Estimated by a model fitted to DFT

Formula  Symmetry  Case  Method  Remark  Result
4H-SiC  -  nearest-neighbor pair of an extra, interstitial F atom and a Zn_Si substitution  ML-estimated HSE06  shallow levels aren't counted  energy of the 0/-1 transition above the valence band top 0.75 eV
beta-Si3N4  P63/m  Be_i-Na_i pair  estimated HSE06  -  neutral complex dissociation energy 1.11 eV
α-Al2O3  -  C on Al's site next to Sn on Al's site  ML-predicted HSE06  shallow levels aren't counted  location of ε(-2/-3) above the valence band edge 6.14 eV
ZrO2  P21/c  migration of interstitial Ru, monoclinic, charge 0  ML-r2SCAN  -  migration energy 2.51 eV
wurtzite GaN  -  nearest-neighbor pair of a nickel atom at an interstitial site and a fluorine interstitial  ML-predicted HSE06  shallow levels aren't counted  0/-1 level, VBM-referenced 2.36 eV
polar orthorhombic HfO2  -  Be_Hf substitution paired with Te on the O site  estimated HSE06  -  binding energy (positive if they attract) (Be_Hf(-2) + Te_O(+2) → Be_Hf–Te_O(0)) 3.18 eV
wurtzite AlN  P63mc  complex of substitutional Li on the Al sublattice and a Cr_i interstitial  surrogate HSE06  -  complex binding energy, Li_Al(-2) + Cr_i(+2) → Li_Al–Cr_i(0) 3.55 eV
monoclinic Ga2O3  -  In_Ga-Lu_Ga complex  ML-HSE06  -  neutral binding energy -0.02 eV
Rh  -  In(Rh) diffusing via V(Rh), fcc  ML-estimated r2SCAN  -  migration barrier 2.07 eV
Sc2O3  -  0 state of interstitial Co atoms, bixbyite  ML-estimated HSE06  -  hopping barrier for long-range diffusion 0.84 eV
zinc-blende GaP  -  substitutional F on the P site in the first coordination shell of Si on the Ga sublattice  surrogate HSE06  -  reaction energy gain for F_P(-2) + Si_Ga(+1) + 2 e⁻ → F_P–Si_Ga(-3) 1.59 eV
quartz (SiO2)  P3221  S in place of one O atom next to Te on the O site  surrogate HSE06  -  fixed-charge binding energy (q = -1) 0.69 eV